Estimates for ideal, clean interfaces

When rhombohedral LiCoO2 (0001)/rhombohedral NaNO3 (0001) is calculated with ML-estimated r²SCAN+rVV10, the W_sep is 0.53 J/m2.